crystal	symmetry	case	method	remark	result
Si₀.₈₅Mg₀.₁₅O₁.₀₄N₀.₅₄ glass	-	-	ML-r2SCAN	a learned potential made the glass	formation energy -2.19 eV/atom
trigonal MgHgSe₂	P3m1	Se vacancy (V_Se), in the growth that favours it most	ML-r²SCAN+rVV10 with HSE06 band edges	further charges may be stable	formation energy with Fermi level in mid gap 1.16 eV
orthorhombic LaOS(110)/cubic Nb₃Pt(111)	-	-	ML-r²SCAN+rVV10	this method failed a lab check	work of separation 3.19 J/m²
Al₂O₃-Lu₂O₃-La₂O₃ glass (21 mol% Lu₂O₃ and 9 mol% La₂O₃, balance Al₂O₃)	-	-	ML-r²SCAN+rVV10	a learned potential made the glass	formation energy -3.40 eV/atom
Ga₀.₁₂₅In₀.₈₇₅As/Al₀.₃₇₅Ga₀.₆₂₅As₀.₀₆₂₅Sb₀.₉₃₇₅ on Al₀.₈₁₂₅Ga₀.₁₈₇₅Sb(001)	-	-	ML-HSE06 + SOC	this method failed a lab check	electron barrier from the first layer into the second 1.14 eV
orthorhombic YMnC₂	Cmcm	(1 1 1)-oriented surface	ML-RPBE	-	adsorption energy of S by RPBE -1.95 eV
TiV gate electrode on amorphous HfO₂, with 7 interfacial O atoms per nm²	-	-	ML-r2SCAN	a learned potential made the glass; this method failed a lab check	effective work function 3.66 eV
Te₃₂As₂₅Se₂₅S₁₈ glass	-	-	an ML model of a learned potential	-	density 4.52 g/cm³
Te₆₈Sb₂₅Ge₇ glass	-	-	ML-r²SCAN+rVV10	a learned potential made the glass	density 5.79 g/cm³
orthorhombic Mn₃Pt₅	Cmmm	-	ML-PBEsol	-	resistivity at 300 K 12.6 μΩ cm
P-3m1 NiTe2(0001) on Pnma Ba3GeO(010)	-	-	ML-r²SCAN+rVV10 with HSE06 band edges	this method failed a lab check	electron barrier 0.63 eV
tetragonal Cu₂As	P4/nmm	(0 0 1)-oriented surface	an ML model of the study of adsorption in HSE06+D4 (starting from r²SCAN's structures)	-	adsorption energy of H by HSE06+D4 0.35 eV